| Compound | Theory | Remark | E_form [eV/atom] |
|---|---|---|---|
| melt-quenched amorphous Ge0.6Te0.2Sn0.15Sb0.05 | ML-r2SCAN+rVV10 | a learned potential made the glass | 0.1 |
| amorphous Si36Ge13In12W39 | ML-r2SCAN+rVV10 | a learned potential made the glass | 0.2 |
| amorphous Ni45Si55 | ML-r²SCAN | a learned potential made the glass | -0.3 |
| melt-quenched amorphous In0.42Te0.31Ga0.27O1.66 | ML-r2SCAN+rVV10 | a learned potential made the glass | -1.7 |